Estimated by a model fitted to DFT

- bulk hexagonal BN, single Be interstitial and Sn at a site normally held by B on neighbouring sites: ML-estimated HSE06 (remark: shallow levels aren't counted) +1/-1 thermodynamic level below the CBM 0.95 eV